# Properties predicted by machine learning for materials that may not exist (not first-principles results)

Task: estimate the ML-r2SCAN result for monoclinic Mg$_{2}$Ba$_{2}$BrF$_{7}$ (P2$_{1}$/m, monoclinic).
Answer: clamped-ion permittivity ε$_{∞}$ computed with the r2SCAN functional 2.50

Task: estimate the ML-r2SCAN result for tetragonal NiYB$_{4}$ (I4/mmm, tetragonal).
Answer: Drude plasma energy ħΩ_p 2.63 eV

Q: What does ML-r2SCAN give for cubic Nb$_{3}$MgC$_{3}$ (I4$_{1}$32, cubic)?
A: The predicted band gap E$_{g}$ is 0.00 eV.

Task: estimate the ML-r2SCAN result for glassy Nb$_{2}$O$_{5}$-Y$_{2}$O$_{3}$-SiO$_{2}$ (29.4 mol% Nb$_{2}$O$_{5}$ and 29.4 mol% Y$_{2}$O$_{3}$, balance SiO$_{2}$) (remark: a learned potential made the glass).
Answer: static relative permittivity ε$_{r}$ 15.4

Q: What does ML-r2SCAN+U give for the V$_{\mathrm{Ca}}^{0}$ defect in monoclinic NbCrCa$_{2}$O$_{6}$ (P2$_{1}$/c, monoclinic) (Ca-rich limit)?
A: The formation enthalpy is 8.08 eV.

Q: What does ML-r2SCAN give for aluminum phosphide (001) contacted by IrSn?
A: The interfacial energy per unit area (γ$_{int}$) is 0.84 J/m2.

Q: What does ML-r2SCAN with HSE06 band edges give for O-terminated diamond (100) contacted by Er$_{5}$Ga$_{3}$ (remark: this method failed a lab check; 4f levels left out)?
A: The barrier height Φ$_{Bn}$ is 3.69 eV.

Task: estimate the ML-DD-r2SCANH with spin-orbit coupling result for GaAl7Se12 (Pca21).
Answer: predicted band gap E$_{g}$ 3.65 eV